Rough figures, taken from calculations and perturbed at random.

Approximate r2SCAN migration energy along [0 0 1] for migration of the Cl$_\text{O}$–V$_\text{O}$ pair in rutile O$_{2}$Sn (q = +1) (remark: The lowest form has the vacancy as far from the guest as the definition allows, so they may repel, and be kept together only by the definition): about 3.88 eV.
Approximate HSE06 | antimony interstitial migration in 4H-CSi (q = +3) | ΔE$_{m}$ for migration in the (0 0 1) plane | about 3.54 eV
The entry for migration of the Zr$_\text{Cu}$–V$_\text{Cu}$ pair in Cu records the approximate r2SCAN 3D migration energy barrier E$_{m}$ as 0.69 eV.
If approximate r2SCAN is used for N migration by the interstitial mechanism in SiC (F-43m, 3C, charge +1, unpaired electrons: 2) (remark: If the spin changes on the way, to 0 unpaired electrons, the barrier in r2SCAN could be as low as 1.42 eV; If the spin changes on the way, to 0 unpaired electrons, the barrier in HSE06 could be as low as 1.19 eV), the resulting 3D migration energy barrier E$_{m}$ is 3.22 eV.
Density functional theory with approximate r2SCAN puts the 3D migration energy barrier E$_{m}$ for migration of the Mo$_\text{Co}$–V$_\text{Co}$ pair in fluorite-type CoSi$_{2}$ at about 3.15 eV.
When phosphorus interstitial migration in α-quartz GeO$_{2}$ (q = +5) is treated with approximate HSE06, the migration energy along [0 0 1] is about 2.45 eV.
